Estimates, from a fitted model

Table. ML-estimated lattice thermal conductivity [W/(m K)].
NiRuBi6 | 1.0
Ca₂ZnSb₂ | 1.4
Cs₀.₇₅K₀.₂₅GaSe₂ | 0.76
GeS3Sb | 1.6
RuGe₀.₃Sb₂Si₀.₇ | 2.9
Co₂.₉Ge₀.₉Te₂Pb₀.₁ (P6₃/mmc, No. 194) | 3.0
GdSbIr | 2.8
Gd₂Mg₃Cu₉P₇ | 1.9